glassy (Sc$_2$O$_3$)$_{0.52}$(SiO$_2$)$_{0.4}$(Ta$_2$O$_5$)$_{0.08}$ by ML-DFT-HSE06 (remark: a learned potential made the glass) -> predicted bandgap with tail states 5.28 eV
Na$_2$BeGeSe$_4$ [I$\bar{4}$], neutral Na vacancy (V$_\text{Na}$), Na-rich regime by ML-r²SCAN+rVV10 -> formation energy 2.89 eV
CaUNi$_2$Pt$_6$B$_2$ [Cmmm] by ML-DFT-r2SCAN -> free-carrier plasma frequency 2.77 eV
calcium metatantalate [Cm] by ML-DFT-r2SCAN -> average linear thermal expansion coefficient at 300 K 6.8 10⁻⁶/K
Fe$_3$Al$_2$Si [P6$_3$/mmc], (11$\bar{2}$2) facet by ML-r²SCAN+rVV10 -> work function 4.40 eV
YPtSn [Pca2$_1$] by ML-DFT-r2SCAN -> free-carrier plasma frequency 2.84 eV
Hg$_3$ZnS$_4$ [I$\bar{4}$2m] by ML-DFT-HSE06 -> predicted band gap 1.00 eV
Ra$_3$BaTe$_4$ [Pnma] by ML-r²SCAN+rVV10 -> bulk modulus B 29.1 GPa
Pa-3 PdSb2(110) on F-43m InP(110) by ML-r²SCAN+rVV10 (remark: this method failed a lab check) -> work of separation 1.19 J/m^2
KHf$_2$V$_3$O$_{12}$ [R$\bar{3}$c] by ML-DFT-HSE06 -> optical permittivity ε$_{opt}$ 3.36
Cd$_{0.3125}$Mg$_{0.6875}$S/In$_{0.0625}$Al$_{0.4375}$Ga$_{0.5}$As$_{0.8125}$P$_{0.1875}$ heterojunction on a (110) Ge substrate by ML-HSE06 + SOC (remark: this method failed a lab check) -> CBO (second layer relative to the first layer) 0.32 eV
Sn$_2$AsTaO$_7$ [Cm] by ML-r²SCAN+U -> electron band mass 1.09 m0
TcTi on amorphous HfO2 by ML-DFT-r2SCAN (remark: a learned potential made the glass) -> unrelaxed interfacial separation energy per unit area 3.31 J/m^2
C3H4AgN3 [Pna21] by ML-r²SCAN+rVV10 -> hole mass 3.14 m0
Hf$_2$WO$_4$(PO$_4$)$_2$ [Pbcn] by ML-DFT-r2SCAN -> electron band mass 3.7 m0
Ir$_4$ZrTi$_3$ [P4/mmm], (112) facet by ML-RPBE -> CO adsorption energy using the revised PBE functional of Hammer, Hansen and Nørskov -1.69 eV
TaRu–a-ZrO$_2$ interface by ML-DFT-r2SCAN (remark: a learned potential made the glass; this method failed a lab check) -> Φ$_m$,eff 4.05 eV
HgGaTeBr [P3m1] by ML-r²SCAN+rVV10 -> hole mass 0.45 m0
Li$_4$Y$_3$Sn$_4$ [Immm] by ML-DFT-r2SCAN -> intrinsic resistivity at 300 K 34.6 μΩ-cm
Al [P63/mmc], dilute Nb solute by ML-DFT-r2SCAN -> impurity solution energy relative to its pure element -1.04 eV
CuSr$_3$Ti$_4$O$_{12}$ [C2] by ML-r²SCANh (remark: without LO-TO splitting) -> highest-frequency Γ mode without LO–TO splitting 825 cm^-1
SrMg$_5$Bi$_4$ [P$\bar{3}$m1] by ML-r²SCAN+rVV10 -> electron band mass 0.261 m0
RhCuSe [P2$_1$3] by ML-r²SCAN+rVV10 -> predicted band gap 0.00 eV
La$_3$InSiTe$_7$ [P6$_3$], (10$\bar{1}$0) facet by ML-r²SCAN+rVV10 -> surface energy per unit area 0.50 J/m^2